Surrogate-model predictions

crystal  space group  case  theory  remark  result
cubic boron monoarsenide  -  Si replacing B next to F replacing As (Si(B)–F(As))  estimated HSE  shallow levels aren't counted  transition level above valence band (0/-1) 1.08 eV
bixbyite yttrium sesquioxide  Ia-3, cubic  O-vacancy-assisted migration of O-site Te, doubly negative  surrogate r²SCAN  -  migration barrier 3.33 eV
zinc-blende gallium monoarsenide  -  Sn replacing Ga next to K replacing Ga (Sn(Ga)–K(Ga))  ML-HSE  -  binding energy (positive if they attract) (K_Ga(-1) + Sn_Ga(+1) → K_Ga–Sn_Ga(0)) 0.35 eV
m-hafnium(IV) oxide  -  In replacing Hf next to Be replacing Hf (In(Hf)–Be(Hf))  ML-HSE  shallow levels aren't counted  transition level below conduction band (+1/0) 5.05 eV
zircon-type ZrSiO4  I41/amd, tetragonal  migration of the Sn interstitial, doubly positive  surrogate r²SCAN  -  migration barrier 0.81 eV
wurtzite GaN  P63mc  B on Ga's site next to interstitial Cl  estimated HSE  -  binding energy (positive if they attract) (Fermi level at the valence band's top) 1.21 eV
diamond cubic Si  Fd-3m  In on Si's site next to vanadium (V, which isn't a vacancy) on Si's site  ML-estimated HSE  -  binding energy (positive if they attract) (In_Si(-1) + vanadium_Si(+1) → In_Si–vanadium_Si(0)) 1.03 eV
tetragonal zirconium(IV) oxide  P42/nmc, tetragonal  migration of the Na interstitial, singly positive  ML-HSE  -  migration barrier 2.08 eV
rock-salt magnesium monoxide  Fm-3m, cubic  migration of the Pt interstitial, doubly positive  ML-estimated r²SCAN  -  migration barrier 1.24 eV
2H-tungsten(IV) selenide  P63/mmc, hexagonal  Ta replacing W next to Sn replacing W (Ta(W)–Sn(W))  surrogate HSE  -  binding energy (positive if they attract) (Sn_W(-2) + Ta_W(-1) → Sn_W–Ta_W(-3)) -0.91 eV
wurtzite ZnO  P63mc  Ag on Zn's site next to interstitial Cr  estimated HSE  -  binding energy (positive if they attract) (Fermi level at the valence band's top) 0.65 eV
zinc-blende SiGe  -  O replacing Si next to B replacing Ge (O(Si)–B(Ge)), an ordered alloy  ML-predicted HSE  -  binding energy (positive if they attract) (between neutral defects) 1.02 eV